Estimates, from a fitted model

Columns: ML-estimated volume per atom [Å³]; ML-estimated bulk modulus B [GPa]; ML-estimated thermal conductivity κ [W/(m K)]
As$_{10}$Cs$_{13}$In$_{6}$S$_{2}$ is 38.0 17.7 0.60
O$_{2}$Sm (No. 136) is 13.53 161 5.1
H$_{2}$Hg$_{3}$Se$_{2}$ (No. 199) is 20.8 23.5 0.53
Dy$_{3}$Ga$_{2}$HfMn$_{3}$ (No. 189) is 20.8 75 2.22
Cd$_{2}$H$_{13}$C$_{6}$I$_{2}$O$_{11}$N is 12.33 16.1 1.18
I$_{6}$OSe$_{4}$ is 35.2 10.3 0.62
CoCuF$_{6}$ is 11.91 27.2 3.24
TaTlP2Pb4S12 is 24.3 28.9 0.51
As$_{2}$O$_{5}$Te$_{2}$Zn$_{2}$ is 17.91 36.3 1.69
Ba$_{4}$Fe$_{4}$O$_{12}$Pt is 13.88 118 2.42
BBi$_{3}$O$_{9}$Se is 14.03 65 1.15
HO$_{4}$PbRe is 13.72 35.2 2.44
Ca$_{5}$Fe$_{3}$O$_{14}$WY is 12.08 150 2.97
PZn is 17.48 80 3.11
Co$_{2}$HO$_{5}$P (No. 14) is 10.90 81 3.26
Ca$_{0.8}$Mg$_{0.2}$S is 22.0 64 6.6
ordered Zn$_{0.25}$Cd$_{1.75}$S$_{3}$ is 22.2 59 1.49
F$_{6}$HfMo (No. 221) is 17.87 64 4.19
AlO$_{24}$P$_{4}$Sm$_{7}$Zr is 12.64 138 1.94
In$_{2}$Pb$_{4}$S$_{13}$Sb$_{4}$ is 24.7 34.9 0.63
As$_{6}$Ga$_{4}$H$_{12}$O$_{30}$Pt$_{3}$ is 10.97 50 2.19
Al$_{2}$BiClO$_{4}$ (No. 145) is 14.64 68 2.19
CeCs$_{5}$Mn$_{2}$N$_{12}$O$_{24}$ is 14.82 30.9 1.25
Ba4V6H2Se3O26 is 14.37 44.9 1.32